Approximate values from a learned model for possibly hypothetical materials (not simulated directly)

Compound & Symmetry & Case & Functional & E_vac − E_F [eV] \\
\hline
Mg2RhNb & Cmcm & (100)-oriented surface & ML-r2SCAN & 3.45 \\
In3PtO7 & C2221 & (110) surface & ML-r2SCAN & 6.24 \\
Mg2RuBe & P4/mmm & (103)-oriented surface & ML-r2SCAN & 3.81 \\
MnCuO4 & Cmmm & (100)-oriented surface & ML-r2SCAN & 7.04 \\
Sc2Pd3Zn & P-3m1 & (11-20) surface & ML-PBEsol & 3.87 \\
Rh2Ir7HgSn8Bi2 & R-3m & (0001)-oriented surface & ML-r2SCAN & 4.23 \\
HfW7N12 & P-31m & (10-12) surface & ML-r2SCAN & 4.90 \\
NbPt5 & Cmmm & (131)-oriented surface & ML-r2SCAN & 5.29 \\
TcAuIn & I4mm & (110)-oriented surface & ML-r2SCAN & 4.48 \\
Ag4SF4 & C2/m & (40-1)-oriented surface & ML-r2SCAN & 5.81 \\
Ir2FeCu & I4/mmm & (213)-oriented surface & ML-r2SCAN & 4.78 \\
SrCu9Ga4 & R-3m & (01-15)-oriented surface & ML-r2SCAN & 3.89 \\